ML-r2SCAN+rVV10 with HSE06 band edges predicts that Fm-3m AgCl (110)/Fm-3m Rb2PtCl6 (100), lattice match 2 has a conduction offset (film less substrate) of 0.3 eV. ML-r2SCAN+rVV10 with HSE06 band edges predicts that Fm-3m SrS (100)/Fm-3m ScN (100) has a conduction offset (film less substrate) of 1.2 eV. ML-r2SCAN+rVV10 with HSE06 band edges gives Fm-3m KF(100) on Fm-3m GeTe(111) a conduction offset (film less substrate) of 4.1 eV. ML-r2SCAN+rVV10 with HSE06 band edges gives I-42d ZnGeAs2 (110)/P-43m Cu3VS4 (110) a conduction offset (film less substrate) of -0.5 eV.